Q: What does ML-r²SCAN give for WRh3 on Ge(110)?
A: The interface energy per unit area is 0.31 J m⁻².

Task: estimate the ML-r²SCAN result for ScIn3 on diamond(110).
Answer: interface energy per unit area 3.67 J m⁻²

Task: estimate the ML-r²SCAN result for Sc3CoC4 on InP(100).
Answer: interface energy per unit area -0.43 J m⁻²

Task: estimate the ML-r²SCAN result for Ti2Ga3 on Ga2AsP(001).
Answer: interface energy per unit area 0.70 J m⁻²

Task: estimate the ML-r²SCAN result for Ba on AlAs(110).
Answer: interface energy per unit area -1.52 J m⁻²

Q: What does ML-r²SCAN give for Ti5Sn3 on Si(111), with segregated Sn?
A: The interface energy per unit area is 0.22 J m⁻².

Q: What does ML-r²SCAN give for PtZn on CdS(0001)?
A: The interface energy per unit area is 0.89 J m⁻².

Q: What does ML-r²SCAN give for RhSi on ZnTe(110)?
A: The interface energy per unit area is 1.37 J m⁻².